* trigonal ZnMnTe$_2$ (P3m1): ML-DFT (r2SCAN) m$_e$* in the ab plane 1.4 m₀
* RbCdInCl6 (P312): ML-r²SCAN+rVV10 m$_e$* in the ab plane 0.6 m₀
* rhombohedral Li$_2$GeBr$_6$ (R$\bar{3}$): ML-r²SCAN+rVV10 m$_e$* in the ab plane 0.9 m₀
* rhombohedral Sr$_3$CaCuO$_6$ (R$\bar{3}$c): ML-r²SCAN+U m$_e$* in the ab plane 7 m₀
* trigonal Cs$_3$SrZn$_2$F$_9$ (P$\bar{3}$m1): ML-DFT (r2SCAN) m$_e$* in the ab plane 0.5 m₀
* trigonal CaYIO$_6$ (P$\bar{3}$1c): ML-DFT (r2SCAN) m$_e$* in the ab plane 0.7 m₀
* trigonal RbTlPbI$_6$ (P312): ML-r²SCAN+rVV10 m$_e$* in the ab plane 0.9 m₀
* BaNiV2O8 (P-3): ML-r²SCAN+U m$_e$* in the ab plane 10 m₀
* tetragonal Cs$_2$KZrOF$_5$ (I4mm): ML-DFT (r2SCAN) m$_e$* in the ab plane 1.0 m₀
* hexagonal Co$_5$Re$_3$O$_{15}$F (P6$_3$cm): ML-DFT (r2SCAN) m$_e$* in the ab plane 10 m₀
* rhombohedral barium hexafluoroplatinate (BaPtF$_6$) (R$\bar{3}$): ML-r²SCAN+U m$_e$* in the ab plane 5 m₀
* rhombohedral K$_3$TaSe$_3$O (R3m): ML-r²SCAN+rVV10 m$_e$* in the ab plane 1.5 m₀